Hf(0001)/Y2Si2O7(111) interface by ML-r²SCAN+rVV10 with HSE06 band edges => electron barrier 1.69 eV
Cs2Hg3Se4 (Ibam) by ML-r²SCAN and r²SCAN+rVV10 => static dielectric constant 16.5
melt-quenched amorphous TaWHfOx (Ta:W:Hf = 53:25:22) by ML-r²SCAN with HSE06's shift (remark: a learned potential made the glass; this method failed a lab check) => predicted Tauc gap 4.26 eV
BiAsSe (#62), neutral Se vacancy defect (Vac_Se), Se-rich conditions by ML-r²SCAN+rVV10 => formation energy 1.59 eV
Ca2ReO4 (#61) by ML-HSE06 => electronic permittivity 4.61
Ca2AgZn2Sb3 (#194) by ML-HSE06 => predicted band gap 0.20 eV
LaRuAuGe2 (P4/nmm) by ML-PBEsol => resistivity at 300 K 30.5 μΩ cm
Ni4Cu5 (I4/mmm) by ML-r2SCAN (remark: without LO-TO splitting) => highest zone-center phonon 289 cm-1